Surrogate-model predictions

With ML-r²SCAN+rVV10, we obtain for a tetragonal MoB(001)/rhombohedral Ba3Nb2O8(01-12) junction (remark: this method failed a lab check: work of separation) a work of separation of 0.89 J/m².
With ML-r²SCAN+rVV10, we obtain for a face-centered cubic Au(110)/rutile-type RuO2(101) junction a work of separation of 1.13 J/m².
Calculations on a monoclinic YTaO4(001)/rhombohedral NaRhO2(0001) junction with ML-r²SCAN+rVV10 yield a work of separation of 0.81 J/m².
With ML-r²SCAN+rVV10, we obtain for a hexagonal Ti2GaC(0001)/tetragonal Ba4As2O(101) junction (remark: this method failed a lab check: work of separation) a work of separation of 1.54 J/m².
With ML-r²SCAN+rVV10, we obtain for P63/mmc Hf2S(0001) on P4/mbm Nb3B2(110) a work of separation of 5.17 J/m².
With ML-r²SCAN+rVV10, we obtain for a fcc Cu(100)/rhombohedral NaHF2(01-12) junction (remark: this method failed a lab check: work of separation) a work of separation of 0.37 J/m².
With ML-r²SCAN+rVV10, we obtain for an orthorhombic KAs(001)/tetragonal Na2HgO2(001) junction a work of separation of 0.36 J/m².
Calculations on a fluorite-type PtIn2(111)/hexagonal close-packed Os(0001) junction with ML-r²SCAN+rVV10 yield a work of separation of 3.09 J/m².
With ML-r²SCAN+rVV10, we obtain for an A15 Nb3Au(110)/face-centered cubic Al(110) junction a work of separation of 3.9 J/m².
Calculations on Ta(110) in contact with X1 oxyorthosilicate-type La2SiO5(−101) with ML-r²SCAN+rVV10 (remark: this method failed a lab check: a work of adhesion's change between two substrates) yield a work of separation of 1.58 J/m².
Calculations on a hexagonal Mg(0001)/tetragonal W2B(101) junction with ML-r²SCAN+rVV10 yield a work of separation of 2.83 J/m².
Calculations on an orthorhombic Pd7Se4(110)/orthorhombic RuB2(110) junction with ML-r²SCAN+rVV10 yield a work of separation of 2.69 J/m².